Surrogate-model predictions

ML-estimated r2SCAN+rVV10 gives a film of fcc Co(100) on tetragonal Fe2B(101) a work of separation W_sep of 4.7 J m-2.
ML-estimated r2SCAN+rVV10 gives a film of delafossite PtCoO2(0001) on cubic ZnSe(110) (remark: this method failed a lab check: work of separation) a work of separation W_sep of 2.59 J m-2.